The numbers that follow are not calculations or measurements: all are machine-learned estimates of what the specified method would give. Some random noise has been added.

Surrogate r2SCAN+rVV10 | the Ru(0001)/TiSi2(010) (C54 structure) boundary decorated with C impurities at 8.6e14 cm⁻² (remark: this method has passed no lab check, and failed one on pairs that react) | work of separation after relaxation | 4.66 J/m²
As for the first-neighbour pair formed by Zr on the Cd sublattice and Bi occupying one Te site in CdTe, the neutral binding energy (referenced to the two isolated neutral defects, positive if pairing is favoured) with surrogate HSE06 comes out at 1.8 eV.
The surrogate HSE06 data give the pair binding energy for interstitial Pd with one Pd atom in an interstitial position as its nearest neighbour in C (remark: all defects neutral) as 3.7 eV.
Here the interfacial work of separation (both surfaces relaxed, impurity retained by the one that binds it more strongly) for NiAl(110) on rutile-type MgF2(100) with Al impurities at 6.4e14 cm⁻² where the two meet (remark: this method failed a lab check: a work of adhesion's change between two substrates) is given by surrogate r2SCAN+rVV10 as about 0.7 J/m2.
As for the Nb_Ge substitutional defect in the first coordination shell of N at a site normally held by Si in SiGe, ordered as zinc blende (the real alloy is random), the binding energy (neutral pair relative to its separate neutral parts, positive if bound) with surrogate HSE06 comes out at 2.7 eV.
In the case of Al(111) on B-ended aluminium diboride-type AlB2(0001) with 9.7e14 atoms/cm² of Cl between them (remark: not checked against measurements), the separation energy per unit area (after relaxation, impurity kept on the side that minimizes the energy) from surrogate r2SCAN is 0.11 J/m².
Applied to an empty O lattice site and one Pt atom in place of a host Si atom on neighbouring sites in HfSiO4 (I41/amd), surrogate HSE06 gives the pair stabilization energy (energy saved by combining two neutral defects into a neutral complex) as about 6.3 eV.
